Estimates from a network trained on simulations for possibly hypothetical materials (not first-principles results)

## melt-quenched amorphous Si0.91La0.06Sc0.03Ox
ML-r2SCAN results
remark: a learned potential made the glass
estimated band gap (tail states included): 4.80 eV

## melt-quenched amorphous germanium lanthanum oxynitride (Ge0.73La0.27O1.178N0.458)
ML-HSE06 results
remark: a learned potential made the glass
estimated band gap (tail states included): 3.83 eV

## melt-quenched amorphous Se0.39Ga0.24As0.19Sb0.18
ML-r2SCAN+D3 results
remark: a learned potential made the glass
estimated electronic band gap ignoring tail states: 1.47 eV

## melt-quenched amorphous Se0.49As0.48Ge0.03
ML-HSE06 results
remark: a learned potential made the glass
estimated electronic band gap ignoring tail states: 2.09 eV

## amorphous Mg54As46 oxynitride with 22% N
ML-HSE06 results
remark: a learned potential made the glass
estimated band gap (tail states included): 3.73 eV

## amorphous Sb65Y35 oxynitride with 29% N
ML-r2SCAN results
remark: a learned potential made the glass
estimated band gap (tail states included): 2.30 eV

## amorphous Sb70Ti30 oxynitride with 5% N
ML-HSE06 results
remark: a learned potential made the glass
estimated band gap (tail states included): 3.25 eV

## amorphous Si93Al7 oxynitride with 14% N
ML-r2SCAN results
remark: a learned potential made the glass
estimated band gap (tail states included): 4.23 eV

## melt-quenched amorphous S0.81Si0.19
ML-HSE06 results
remark: a learned potential made the glass
estimated electronic band gap ignoring tail states: 3.56 eV

## melt-quenched amorphous germanium-tellurium (10 at.% Ge and 90 at.% Te)
ML-r2SCAN+D3 results
remark: a learned potential made the glass
estimated electronic band gap ignoring tail states: 0.88 eV

## melt-quenched amorphous As0.39Se0.31Te0.3
ML-HSE06 results
remark: a learned potential made the glass
estimated electronic band gap ignoring tail states: 1.67 eV

## melt-quenched amorphous gallium strontium lanthanum oxynitride (Ga0.36Sr0.35La0.29O0.747N0.385)
ML-r2SCAN results
remark: a learned potential made the glass
estimated band gap (tail states included): 2.27 eV

## melt-quenched amorphous silicon aluminum yttrium oxynitride (Si0.62Al0.35Y0.03O1.041N0.513)
ML-r2SCAN results
remark: a learned potential made the glass
estimated band gap (tail states included): 3.59 eV

## melt-quenched amorphous silicon aluminum lanthanum oxynitride (Si0.44Al0.31La0.25O1.251N0.313)
ML-HSE06 results
remark: a learned potential made the glass
estimated band gap (tail states included): 4.46 eV

## melt-quenched amorphous aluminum silicon scandium oxynitride (Al0.37Si0.33Sc0.3O0.833N0.555)
ML-r2SCAN results
remark: a learned potential made the glass
estimated band gap (tail states included): 3.03 eV

## melt-quenched amorphous Se0.54Te0.21Si0.17Sb0.08
ML-r2SCAN+D3 results
remark: a learned potential made the glass
estimated electronic band gap ignoring tail states: 1.52 eV